{"compound": "yttrium scandate", "space_group": "No. 148", "system": "antisite oxygen on the yttrium sublattice", "method": "ML-DD-RSH-CAM", "remark": "further charges may be stable", "(1+/0) defect level above the top of the valence band [eV]": 2.29}
{"compound": "K8RbAsN6O19", "space_group": "No. 121", "system": "oxygen vacancy defect", "method": "ML-HSE06", "remark": "further charges may be stable", "(1+/0) defect level above the top of the valence band [eV]": 1.09}